Predictions of a model fitted to DFT for materials that may not exist

ML-r2SCAN+rVV10 with HSE06 band edges gives monolayer InSe on HfTe2 (remark: this method failed a lab check) a Schottky barrier to the conduction band of 0.81 eV.